Surrogate-model predictions (not first-principles results):

amorphous ZnO on SiGe3
functional: ML-r2SCAN with hybrid band edges
remark: a learned potential made the glass; this method failed a lab check
CBO (barrier for electrons): -0.3 eV

a-Y0.8La0.2O1.5 deposited on 4H-SiC
functional: ML-r2SCAN with hybrid band edges
remark: a learned potential made the glass; this method failed a lab check
CBO (barrier for electrons): -0.1 eV